Estimates, from a fitted model

For each compound: ML-estimated forbidden gap [eV]; ML-estimated Debye temperature [K]; ML-estimated average atomic volume [Å³]; ML-estimated rigidity [GPa]; ML-estimated total thermal conductivity [W/(cm K)]
Ir₂In₄Mg₄Se₁₃ 1.49 204 24.9 20 0.0103
Al₀.₈₉Ga₀.₁₁As₀.₅₆Sb₀.₄₄ 1.57 331 25.3 36 0.099
Rb₁.₅₆Ni₀.₃Ti₇.₇O₁₆ 2.86 524 12.45 62 0.0207
Bi₂SmFO₄ 2.58 297 15.48 41 0.0145
Ga₀.₂₅In₀.₇₅N 1.29 432 14.32 68 0.319
BaCoI₄O₁₂ 3.02 236 15.80 19 0.0116
Nd₂K₂Sb₂Se₉ 1.41 183 28.8 14 0.0077
Dy21Tl6Se34Cl 1.68 195 27.2 25 0.0086
Sr₀.₀₅Ba₀.₉₅Ga₂GeS₆ 3.34 274 23.4 22 0.0091
Ti₀.₉₂Sn₀.₀₈F₄ 5.48 356 13.31 23 0.0257
Sr₃.₉₉₆Sm₀.₀₀₄Ga₁₄O₂₅ 4.68 397 13.87 41 0.0392
Gd₁.₃₈Sc₀.₆₂Se₃ 1.04 242 24.5 33 0.0100
MoSnO₅ 3.52 328 15.27 29 0.0442
CdCeCsO₃ 2.97 250 19.06 28 0.0144
AlMnVO5 [P-1] 1.90 547 11.40 56 0.0303
RbSbP2S6 2.85 196 25.4 10 0.0091